Machine-learning estimates, not calculations

Compound; Symmetry; Case; Method; Remark; Result
CuAu-I ordered InGaAs2; P-4m2; P-on-In substitution next to an Y-on-Ga substitution, ordered arrangement of the alloy atoms; ML-predicted HSE06; -; binding energy E_b (energy released on pairing) for neutral defects 0.41 eV
wurtzite gallium nitride; -; S-on-N substitution next to an interstitial Be atom; ML-estimated HSE06; shallow levels aren't counted; transition level (+3/+1) above E_v 2.82 eV
2H-tungsten disulfide; -; Al-on-W substitution next to an interstitial Fe atom; estimated HSE06; -; binding energy E_b (energy released on pairing) for Al_W (q = -1) + Fe_i (q = +2) ⇌ (Al_W-Fe_i) (q = +1) 1.65 eV
cubic yttrium oxide; -; Be-on-Y substitution next to a C-on-Y substitution; ML-predicted HSE06; -; binding energy E_b (energy released on pairing) for neutral defects 4.46 eV
monoclinic hafnium oxide; -; Se-on-O substitution next to a Sr-on-Hf substitution; surrogate HSE06; shallow levels aren't counted; transition level (+2/0) above E_v 1.87 eV
zincblende zinc selenide; F-43m; Hf interstitial migration, q = +3; ML-estimated r²SCAN; -; migration barrier 1.47 eV
CdTe; F-43m; B migration by the vacancy mechanism, zinc-blende, on Cd's site, paired with a vacancy of Cd, charge -1; ML-r²SCAN; -; migration barrier 1.79 eV
C; Fd-3m; Si on C's site next to Sr on C's site; estimated HSE06; -; binding energy E_b (energy released on pairing) for E_F at midgap 1.63 eV
2H-molybdenum disulfide; -; F-on-S substitution next to a Si-on-Mo substitution; ML-estimated HSE06; shallow levels aren't counted; double acceptor level (−1/−2) above E_v 1.42 eV
4H-silicon carbide; -; Be-on-Si substitution next to a S-on-Si substitution; ML-estimated HSE06; -; binding energy E_b (energy released on pairing) for Be_Si (q = -2) + S_Si (q = +2) ⇌ (Be_Si-S_Si) (q = 0) 2.11 eV
α-quartz germanium dioxide; P3121; migration of the I_O–V_O pair, q = +3; ML-predicted HSE06; -; migration barrier 2.97 eV
wurtzite aluminum nitride; P63mc; Pt interstitial migration, q = +2; estimated HSE06; -; migration barrier 1.65 eV
tetragonal rutile tin dioxide; -; Ca-on-Sn substitution next to a Cu-on-Sn substitution; surrogate HSE06; -; binding energy E_b (energy released on pairing) for neutral defects 1.5 eV
beta-gallium oxide; -; Y-on-Ga substitution next to a Ga-site vacancy; surrogate HSE06; -; binding energy E_b (energy released on pairing) for neutral defects 0.61 eV
zinc-blende InP; F-43m; vacancy of P next to interstitial Na; ML-HSE06; -; binding energy E_b (energy released on pairing) for E_F at midgap 0.09 eV
hexagonal lanthanum oxide; -; Ag-on-La substitution next to an Al-on-La substitution; ML-estimated HSE06; -; binding energy E_b (energy released on pairing) for Ag_La (q = -2) + Al_La (q = 0) ⇌ (Ag_La-Al_La) (q = -2) 0.27 eV
cubic boron arsenide; -; Se-on-As substitution next to an interstitial Co atom; estimated HSE06; shallow levels aren't counted; donor level (+1/0) above E_v 1.31 eV
diamond cubic silicon; -; Au substitutional next to a Zn substitutional; ML-HSE06; shallow levels aren't counted; donor level (+1/0) above E_v 0.14 eV
germanium-I; -; F substitutional next to a Se substitutional; ML-estimated HSE06; -; binding energy E_b (energy released on pairing) for F_Ge (q = -1) + Se_Ge (q = +2) + 2 e⁻ ⇌ (F_Ge-Se_Ge) (q = -1) 2.3 eV
wurtzite zinc oxide; P63mc; Ga-on-Zn substitution next to antisite O on the Zn sublattice; estimated HSE06; shallow levels aren't counted; acceptor level (0/−1) above E_v 1.99 eV
theta-Al2O3; C2/m; Br on O's site next to interstitial Cr; ML-predicted HSE06; -; binding energy E_b (energy released on pairing) for E_F at the CBM 0.75 eV
bixbyite scandium oxide; Ia-3; Pt interstitial migration, q = +1; ML-predicted r²SCAN; -; migration barrier 1.39 eV
alpha-SnO; P4/nmm; Sc on Sn's site next to interstitial F; ML-predicted HSE06; shallow levels aren't counted; transition level (0/−2) above E_v 0.58 eV
NiSi2; Fm-3m; Zn migration by the vacancy mechanism, fluorite-type, on Si's site, paired with a vacancy of Si; estimated r²SCAN; -; migration barrier 1.73 eV